ML-HSE06 predicts that amorphous Ge42Si18Se40 (remark: a learned potential made the glass) has an estimated gap without tail states of 1.8 eV.

ML-HSE06 gives a-La$_{0.57}$Sc$_{0.31}$Y$_{0.12}$O$_{1.37}$N$_{0.09}$ (remark: a learned potential made the glass) an estimated gap with tail states of 4.0 eV.

ML-HSE06 predicts that a-Se$_{79}$Ga$_{21}$ (remark: a learned potential made the glass) has an estimated gap without tail states of 1.8 eV.

ML-r2SCAN+D3 predicts that amorphous Se30Sb27Te43 (remark: a learned potential made the glass) has an estimated gap without tail states of 1.0 eV.

ML-HSE06 predicts that a-Al$_2$O$_3$-Y$_2$O$_3$-SiO$_2$ (molar ratio 33.3:25.4:41.3) (remark: a learned potential made the glass) has an estimated gap with tail states of 5.5 eV.

ML-r²SCAN gives amorphous Ge93Ti7 oxide (remark: a learned potential made the glass) an estimated gap with tail states of 3.8 eV.

ML-HSE06 gives a-S$_{90}$Ge$_5$Sb$_5$ (remark: a learned potential made the glass) an estimated gap without tail states of 2.9 eV.

ML-HSE06 predicts that a-Se$_{41}$Te$_{40}$As$_{19}$ (remark: a learned potential made the glass) has an estimated gap without tail states of 1.6 eV.

ML-r2SCAN+D3 predicts that a-S$_{57}$Ge$_{31}$Se$_{12}$ (remark: a learned potential made the glass) has an estimated gap without tail states of 2.2 eV.

ML-HSE06 gives amorphous Si77Ta23 oxynitride with 39% N (remark: a learned potential made the glass) an estimated gap with tail states of 3.3 eV.

ML-HSE06 gives a-SiO$_2$-Sc$_2$O$_3$ (molar ratio 81:19) (remark: a learned potential made the glass) an estimated gap with tail states of 5.6 eV.

ML-HSE06 predicts that amorphous Si68Al28Sr4 oxide (remark: a learned potential made the glass) has an estimated gap with tail states of 5.8 eV.